Surrogate-model predictions

At the ML-estimated HSE06 level, the Hf-Ag pair (Hf_Ge–Ag_Ge) in alpha-quartz germanium dioxide (remark: shallow levels aren't counted) shows a (-/2-) charge transition level below the CBM of 2.29 eV.